| formula | symmetry | system | functional | remark | result |
|---|---|---|---|---|---|
| RbFe3CuTe5 | Fmmm | T/K = 300 | ML-r²SCAN | - | v_median of heat-carrying phonons 1.173 km/s |
| Y3Cu4Si4 | C2/m | - | ML-r2SCAN+rVV10 | - | highest magnetic moment on any atom 0.108 μB |
| Cr(110)/MgO(110) interface | - | - | ML-r2SCAN+rVV10 | - | interfacial separation 2.11 angstrom |
| NiTaF6 | I4/m | - | ML-r2SCAN shifted to the HSE06 gap | - | index of refraction at 589 nm 1.53 |
| YVO4 | P2/c | Y self-interstitial, under the most favorable growth conditions for the defect | ML-r2SCAN with HSE06 band edges | further charges may be stable | ΔEf(q = +1) with the Fermi energy at the VBM 2.12 eV |
| amorphous Al66Mg34 oxynitride with 9% N | - | - | ML-r2SCAN+rVV10 | a learned potential made the glass | average cation coordination number 4.45 |
| K5Cl4F | I4/mmm | - | ML-r2SCAN+rVV10 shifted to the HSE06 gap | - | refractive index for 589 nm light polarised normal to the c axis 1.53 |
| C3H12TlCl3N6S3 | Cc | - | ML-r2SCAN+rVV10 shifted to the HSE06 gap | - | double refraction at long wavelengths 0.128 |
| Se4CoPd3 | P4/mmm | - | ML-r²SCAN | - | DOS at the Fermi level 0.395 per eV per atom |
| Ca6Li(CN2)2N3 | P2_12_12 | - | ML-r2SCAN and PBEsol+U | - | intensity of the strongest IR band 2821 km/mol |
| Sr4Ca3Cl2 | R3m | - | ML-r²SCAN | - | bulk modulus −V(∂P/∂V) 17 GPa |
| Na3Ba3Bi2Sb | P-62m | - | ML-r2SCAN shifted to the HSE06 gap with spin–orbit coupling | - | direct absorption edge (α = 1 μm⁻¹) 0.91 eV |
| KSrCrH6 | F-43m | - | ML-r²SCAN | - | Weiss temperature θW -12 K |
| CsY2Ag3Se5 | P2_12_12_1 | - | ML-r2SCAN+rVV10 shifted to the HSE06 gap | - | long-wavelength index of refraction 2.64 |
| LaAs2Pt17Au3 | R-3m | - | ML-r²SCAN | - | lowest volume plasmon energy Ep 19.8 eV |
| KBi3O4Br2 | Amm2 | - | ML-r²SCAN | - | r²SCAN bandgap excluding SOC 2.88 eV |
| La3O4Br | Cmcm | - | ML-r2SCAN+U shifted to the HSE06 gap | - | direct absorption edge (α = 1 μm⁻¹) 5.69 eV |
| K3Tl3PbO8 | R-3m | - | ML-r2SCAN with spin–orbit coupling | - | r2SCAN+SOC band gap 1.31 eV |
| BaRaU2O8 | R-3m | - | ML-HSE06 | - | predicted fundamental gap including spin–orbit effects 3.54 eV |
| AlGaSb (Al fraction 0.3125)–AlGaSb (Al fraction 0.6875) heterointerface, (001) orientation, at the in-plane lattice constant of InP | - | - | ML-HSE06 with spin–orbit coupling | - | predicted Eg(Al0.3125Ga0.6875Sb) 0.88 eV |
| KLi2YSb2 | P-62c | - | ML-r2SCAN shifted to the HSE06 gap | - | optical birefringence at 589 nm 0.55 |
| Li10H6Se2N2F6 | P-1 | - | ML-r2SCAN with spin–orbit coupling | - | conduction band spin-splitting energy 0.0 meV |
| Ni3Pd8RhW12 | R-3m | - | ML-r²SCAN | - | bare Drude plasma energy 4.46 eV |
| Cs2RuBr2Cl4 | I4/mmm | - | ML-r2SCAN+rVV10 shifted to the HSE06 gap | - | long-wavelength index of refraction 1.98 |